ML-DFT-HSE06 predicts that the (103) surface of Zn(NH2)F [I4mm] (from the bulk band edges) has an ionization potential of 7.20 eV.
ML-r2SCAN+rVV10 gives the (10-17) surface plane of rhombohedral Bi2 Ge1 O4 [R-3m, No. 166] (from the bulk band edges) an ionization potential of 4.50 eV.
ML-DFT-r2SCAN gives the (210) surface plane of cubic Ca1 O6 Ta2 [Pm-3, No. 200] (from the bulk band edges) an ionization potential of 7.12 eV.
ML-DFT-r2SCAN predicts that the (311) surface plane of orthorhombic As2 Ca2 O12 V3 [Ama2, No. 40] (from the bulk band edges) has an ionization potential of 5.37 eV.
ML-r2SCAN+rVV10 gives the (010) surface plane of monoclinic Bi5 Li11 Ti1 [Cm, No. 8] (from the bulk band edges) an ionization potential of 3.71 eV.
ML-DFT-r2SCAN predicts that the (10-10) surface plane of trigonal Cr1 F6 Na2 [P-31m, No. 162] (from the bulk band edges) has an ionization potential of 7.10 eV.
ML-DFT-HSE06 gives the (010) surface plane of orthorhombic C1 O2 [Pmc2_1, No. 26] (from the bulk band edges) an ionization potential of 10.13 eV.
ML-DFT-r2SCAN predicts that the (100) surface plane of orthorhombic O2 Sn1 [Pna2_1, No. 33] (from the bulk band edges) has an ionization potential of 8.31 eV.